Compound	Symmetry	Method	Bulk resistivity at room temperature [μΩ cm]
cubic Hf₇Ta₆N₁₁	No. 197	ML-r2SCAN meta-GGA	59
monoclinic Mg₅Sc₆In₂Pt₈	No. 8	ML-r2SCAN meta-GGA	46
monoclinic Pd₈TeSe₂	No. 12	ML-r2SCAN meta-GGA	51
hexagonal LiCu₂Sn	No. 194	ML-r2SCAN meta-GGA	8
cubic Zr₃Cu₅	No. 223	ML-DFT (PBEsol)	61
tetragonal GdRhSi₃	No. 107	ML-DFT (PBEsol)	29
monoclinic La₆Y₃Co₆Ge₇C₃	No. 12	ML-r2SCAN meta-GGA	137
tetragonal BaGa₂Si₂	No. 139	ML-r2SCAN meta-GGA	25
CaRhMg4	Fm-3m	ML-r2SCAN meta-GGA	15
orthorhombic CaTi₃Zn₂Fe₃	No. 66	ML-r2SCAN meta-GGA	56
GdMgIn	P-62m	ML-DFT (PBEsol)	54
AuIn2	R-3m	ML-r2SCAN meta-GGA	9
cubic Y₃Ni₆Al₂	No. 229	ML-r2SCAN meta-GGA	68
rhombohedral Ta₆Mg₇	No. 166	ML-r2SCAN meta-GGA	50
tetragonal Ca₂VIr₂Cu	No. 123	ML-r2SCAN meta-GGA	27
Nb6Zn7	R-3m	ML-r2SCAN meta-GGA	47
monoclinic Er₂₃Cu₂Ge₃S₂₁	No. 12	ML-PBEsol+SOC	44
monoclinic Pd₈Al₂Bi	No. 8	ML-r2SCAN meta-GGA	17
BaZn3Ga5Ag7Pt	I4mm	ML-PBEsol+SOC	21
orthorhombic Mg₂Ru₅As₄	No. 55	ML-DFT (PBEsol)	66
Tm2Ti	P6/mmm	ML-PBEsol+SOC	120
trigonal Ga₃Ir₃Rh₆W₄	No. 157	ML-r2SCAN meta-GGA	40
tetragonal Cu₃GaSe₄	No. 121	ML-r2SCAN meta-GGA	33
orthorhombic RuYb₂	No. 71	ML-r2SCAN meta-GGA	29